ML-r²SCAN predicts that Na6HfIn5F21 in Cc has a hole mass of 8.9 m_e.
ML-r2SCAN+rVV10 predicts that a ZnF2(101) (P4_2/mnm)/NbRuSb(100) (F-43m) stack, coincidence cell 3 (remark: this method failed a lab check) has a work of separation of 1.34 J/m².
ML-r²SCAN predicts that a neutral Ir vacancy in CrIr3 in Pm-3m (Ir-rich) has a formation energy of 2.65 eV.
ML-r2SCAN with hybrid band edges gives amorphous Ba0.5Zr0.5O1.29N0.14/GaN (remark: a learned potential made the glass; this method failed a lab check) an electron barrier of 1.53 eV.
ML-r²SCAN predicts that Cr3GeTe in P-4m2, #115 has a shear modulus of 28.8 GPa.
an ML model of a dielectric-dependent hybrid + spin-orbit coupling predicts that PbTiO3/YAlO3 on CaZr0.5Ti0.5O3(001) (remark: this method failed a lab check) has a hole barrier from the first layer into the second of 1.41 eV.
ML-r2SCAN and r2SCAN+rVV10 predicts that Li2HoYTe4 in P3m1, #156 has a static dielectric constant of 13.4.
ML-r2SCAN with HSE06 band edges predicts that ScPd3 on AlGaAs2(001) (remark: this method failed a lab check) has an electron barrier of 0.82 eV.
ML-r2SCAN+rVV10 predicts that Ir2AsO5 in Pmma, #51 has a predicted band gap of 0.00 eV.
ML-r²SCAN gives Y6Cu3Si2Ir in R3 a predicted band gap of 0.00 eV.
ML-r²SCAN predicts that non-crystalline Ni77Ta19P4 (remark: a learned potential made the glass; the modulus is about 15% above a fully relaxed glass's) has a Young's modulus of 140 GPa.
ML-DD-RSH-CAM predicts that neodymium replacing magnesium in ordered Mg0.5Zn0.5Se in Cm, #8 (remark: further charges may be stable; 4f levels left out) has a transition level above valence band (+1/0) of 3.46 eV.
ML-r2SCAN+rVV10 gives Sb2SO in Pbcn, #60 a mean electron effective mass of 0.35 electron masses.
an ML model of a dielectric-dependent hybrid + spin-orbit coupling predicts that the SrSn0.5Zr0.5O3–Sr0.5Ba0.5ZrO3 heterointerface grown on SrZr0.75Sn0.25O3(001) (remark: this method failed a lab check) has an electron barrier from the first layer into the second of -0.95 eV.
ML-r²SCAN gives amorphous Fe79B8Zr9Nb4 (remark: a learned potential made the glass) a formation energy of 0.07 eV/atom.
ML-r2SCAN+rVV10 gives K2CdI2Br2 in Ama2, #40 a mean electron effective mass of 0.45 electron masses.
ML-r²SCAN gives LiSr2ReO6 in I4/m, #87 a static dielectric constant of 22.4.
ML-r2SCAN+rVV10 predicts that a (311) slab of CrMn3Co4 in Fmmm, #69 has a work function of 4.45 eV.
ML-r2SCAN+rVV10 gives the MgB2Se6 bilayer (remark: this method failed a lab check) a work of separation of 0.264 J/m².
ML-r2SCAN+rVV10 gives Cu2GeTe2 in C2/c, #15 a formation energy of 0.00 eV per atom.
ML-r²SCAN gives RhCuZnIn in F-43m, #216 a plasma frequency of 7.46 eV.
ML-r2SCAN with HSE06 band edges gives zinc replacing titanium in Ruddlesden-Popper Ca3Ti2O7 (defect formation energy minimized over growth conditions) (remark: further charges may be stable) a formation energy with Fermi level in mid gap of 0.71 eV.
ML-r2SCAN, quasi-harmonic to first order predicts that KFeAgC4O4 in Fddd has a mean linear thermal expansion at 300 K by r2SCAN of 18.8 10⁻⁶/K.
ML-r²SCAN gives fluorite-type NpH2 a shear modulus of 46.8 GPa.